InGaAs (56.25% In)/Al<sub>0.4375</sub>Ga<sub>0.5625</sub>As<sub>0.0625</sub>Sb<sub>0.9375</sub> heterostructure on InP(110) by ML-HSE06 with spin–orbit coupling (remark: this method failed a lab check) => hole barrier from the first layer into the second layer -0.66 eV
germanium/CdMgS (6.25% Cd) heterostructure on GaAs(001) by ML-HSE06 with spin–orbit coupling (remark: this method failed a lab check) => hole barrier from the first layer into the second layer 2.54 eV
InGaP (50% In)/SiGe (31.25% Ge) heterostructure on GaAs(110) by ML-HSE06 with spin–orbit coupling (remark: this method failed a lab check) => hole barrier from the first layer into the second layer -0.53 eV
InGaAs (31.25% In)/Hg<sub>0.5</sub>Cd<sub>0.375</sub>Mg<sub>0.125</sub>S<sub>0.5625</sub>Te<sub>0.4375</sub> heterostructure on GaAs(001) by ML-HSE06 with spin–orbit coupling (remark: this method failed a lab check) => hole barrier from the first layer into the second layer 0.10 eV
Al<sub>0.75</sub>Ga<sub>0.25</sub>As<sub>0.9375</sub>P<sub>0.0625</sub>/In<sub>0.6875</sub>Al<sub>0.3125</sub>As<sub>0.0625</sub>P<sub>0.9375</sub> heterostructure on In<sub>0.375</sub>Al<sub>0.4375</sub>Ga<sub>0.1875</sub>Sb(001) by ML-HSE06 with spin–orbit coupling (remark: this method failed a lab check) => hole barrier from the first layer into the second layer 0.21 eV
silicon/GaAsSb (18.75% Sb) heterostructure on GaAs<sub>0.875</sub>Sb<sub>0.125</sub>(001) by ML-HSE06 with spin–orbit coupling (remark: this method failed a lab check) => hole barrier from the first layer into the second layer -0.26 eV
Zn<sub>0.625</sub>Cd<sub>0.375</sub>Se<sub>0.4375</sub>Te<sub>0.5625</sub>/gallium antimonide heterostructure on InAs(001) by ML-HSE06 with spin–orbit coupling (remark: this method failed a lab check) => hole barrier from the first layer into the second layer -0.97 eV
In<sub>0.4375</sub>Al<sub>0.5625</sub>As<sub>0.6875</sub>Sb<sub>0.3125</sub>/InAlAs (50% In) heterostructure on In<sub>0.3125</sub>Ga<sub>0.6875</sub>Sb(001) by ML-HSE06 with spin–orbit coupling (remark: this method failed a lab check) => hole barrier from the first layer into the second layer 0.14 eV